Wherever a method is named below, the value is a machine-learned estimate of what it would give, not a calculation or measurement. Some random noise has been added.

System: interstitial Zr at the junction of ScPt (relaxed from COD 1523662) and SiGe (100) (remark: an idealized interface); functional: ML-r²SCAN; best-site segregation energy (interface minus semiconductor interior): -0.99 eV.
The value we adopt for the ML-HSE binding energy (positive if they attract) (between neutral defects) of O_i-Au_i in zinc-blende Si0.5Ge0.5 (an ordered alloy) is 1.1 eV.
According to ML-r²SCAN, the segregation energy (minimum dopant energy over interface sites minus its energy within the semiconductor) for the Cu interstitial at the plane of contact between Ni3Ge (Cu3Au type) and Si (110) (remark: an idealized interface) equals -1.6 eV.
With the ML-r²SCAN functional, the segregation energy (negative when the best interface site is more stable than a site inside the semiconductor) for one Al atom in an interstitial position at the interface that Si (110) forms with In (body-centred tetragonal) (remark: an idealized interface) works out to -2.04 eV.
For Ga at a site normally held by Si at the junction of W and SiGe (100) (remark: an idealized interface), the solute segregation energy (energy with the dopant at its preferred interface site less that with it in the semiconductor) at the ML-r²SCAN level of theory is -0.39 eV.
For Sb_Se–S_i in 2H-WSe2, ML-HSE gives the complex binding energy (neutral pair from neutral constituents, isolated defects minus complex) as 0.0 eV.
